Within ML-DFT-r2SCAN, InO_x-inserted amorphous SiO2/HfO2 at a cation dose of 10.9×10¹⁴ cm⁻² (remark: a learned potential made the glass; this method failed a lab check; the HfO2 is largely crystalline) is found to have a shift in threshold voltage of -0.168 V. Within ML-DFT-r2SCAN, a-SiO2/(Sc,Na)O_x/a-HfO2 (Sc:Na = 75:25 in the interlayer) (remark: a learned potential made the glass; this method failed a lab check; the HfO2 is largely crystalline) is found to have a shift in threshold voltage of -0.622 V. Within ML-DFT-r2SCAN, amorphous SiO2/HfO2 with an oxide layer of 75% Ta and 25% Sc (remark: a learned potential made the glass; this method failed a lab check; the HfO2 is largely crystalline) is found to have a shift in threshold voltage of -0.119 V. a-SiO2/(Pa,Ti)O_x/a-HfO2 (Pa:Ti = 75:25 in the interlayer) was studied in ML-DFT-r2SCAN (remark: a learned potential made the glass; this method failed a lab check; the HfO2 is largely crystalline), where its shift in threshold voltage equals -0.179 V. amorphous SiO2/HfO2 with an oxide layer of Pm was studied in ML-DFT-r2SCAN (remark: a learned potential made the glass; this method failed a lab check; the HfO2 is largely crystalline), where its shift in threshold voltage equals -0.546 V. Within ML-DFT-r2SCAN, amorphous SiO2/HfO2 with an oxide layer of 75% Nb and 25% Tm (remark: a learned potential made the glass; this method failed a lab check; the HfO2 is largely crystalline) is found to have a shift in threshold voltage of -0.108 V. Within ML-DFT-r2SCAN, a-SiO2/(La,Te)O_x/a-HfO2 (La:Te = 75:25 in the interlayer) (remark: a learned potential made the glass; this method failed a lab check; the HfO2 is largely crystalline) is found to have a shift in threshold voltage of -0.617 V. Within ML-DFT-r2SCAN, a-SiO2/(Dy,Nd)O_x/a-HfO2 (Dy:Nd = 75:25 in the interlayer) (remark: a learned potential made the glass; this method failed a lab check; the HfO2 is largely crystalline) is found to have a shift in threshold voltage of -0.440 V. Within ML-DFT-r2SCAN, a-SiO2/(Na,Sn)O_x/a-HfO2 (Na:Sn = 75:25 in the interlayer) (remark: a learned potential made the glass; this method failed a lab check; the HfO2 is largely crystalline) is found to have a shift in threshold voltage of -1.262 V. Within ML-DFT-r2SCAN, the a-SiO2/a-HfO2 interface with RaO_x interlayer (remark: a learned potential made the glass; this method failed a lab check; the HfO2 is largely crystalline) is found to have a shift in threshold voltage of -1.120 V. Within ML-DFT-r2SCAN, amorphous SiO2/HfO2 with an oxide layer of Al (remark: a learned potential made the glass; this method failed a lab check; the HfO2 is largely crystalline) is found to have a shift in threshold voltage of 0.200 V. amorphous SiO2/HfO2 with an oxide layer of Sc was studied in ML-DFT-r2SCAN (remark: a learned potential made the glass; this method failed a lab check; the HfO2 is largely crystalline), where its shift in threshold voltage equals -0.118 V. Within ML-DFT-r2SCAN, amorphous SiO2/HfO2 with an oxide layer of 50% W and 50% Ca, at 3.6×10¹⁴ cations/cm² (remark: a learned potential made the glass; this method failed a lab check; the HfO2 is largely crystalline) is found to have a shift in threshold voltage of -0.499 V. a-SiO2/(Li,Dy)O_x/a-HfO2 (Li:Dy = 50:50 in the interlayer) was studied in ML-DFT-r2SCAN (remark: a learned potential made the glass; this method failed a lab check; the HfO2 is largely crystalline), where its shift in threshold voltage equals -0.673 V. Within ML-DFT-r2SCAN, amorphous SiO2/HfO2 with an oxide layer of 75% Bi and 25% Ta (remark: a learned potential made the glass; this method failed a lab check; the HfO2 is largely crystalline) is found to have a shift in threshold voltage of -0.592 V.